These notes report only estimates from a machine-learned model of what the named methods would give, not calculations or measurements. Some random noise has been added.

The table lists the estimated DFT-r2SCAN relaxed interfacial work of separation for the TiN(001)/C-terminated W2C(110) stack with carbon impurities at 6.3e14 cm⁻² between the layers (remark: not checked against measurements) as 1.14 J/m².
The value we adopt for the estimated DFT-r2SCAN interface segregation energy of a single cobalt interstitial at the interface of Hf on Ge(110) (remark: an idealized interface) is about -2.6 eV.
When a Sc–Ti defect pair (Sc_{In}–Ti_{i}) in CuAu-I ordered In0.5Ga0.5As (P-4m2, compositionally ordered alloy) is treated with estimated DFT-HSE06, the binding energy Eb (energy cost of separating the pair) for neutral defects is 0.61 eV.
The predicted best-site segregation energy for indium occupying one Si site at the Si(111) face beneath a layer of ZrGe (remark: an idealized interface), using estimated DFT-r2SCAN, is -1.3 eV.
The estimated DFT-r2SCAN energy of segregation (dopant at the optimal interface site minus dopant in the semiconductor) for a single boron atom replacing Si placed at the amorphous Hf2La2O7-on-Si(100) interface (remark: an idealized interface; a learned potential made the glass) is -0.42 eV.
With estimated DFT-HSE06, the complex binding energy for neutral pair from neutral constituents (positive if bound) for the Naᵢ–Auᵢ complex in MgO (magnesium monoxide) is 5.26 eV.
Estimated DFT-HSE06 puts the binding energy of the added interstitial for an interstitial ruthenium atom bound to a vacancy decorated with two Ga on adjacent substitutional sites in Si (elemental silicon) (remark: all defects neutral) at 2.9 eV.
With the estimated DFT-HSE06 functional, the association energy for neutral pair from neutral constituents (positive = bound) for Fe on Ti's site next to interstitial Sc in rutile TiO2 (P42/mnm) works out to 3.7 eV.
For a system consisting of the Ir(111)/corundum-type In2O3(0001) interface with 0.62 ML of fluorine (remark: not checked against measurements), the estimated DFT-r2SCAN film-substrate work of separation (including relaxation, with the impurity remaining on the surface where it is more stable) is about 1.0 J/m².
Note that the estimated DFT-r2SCAN segregation energy (minimum dopant energy over interface sites minus its energy within the semiconductor) for carbon on the Si sublattice at the boundary between SiGe(110) and a film of Au (remark: an idealized interface) is about 0.02 eV.
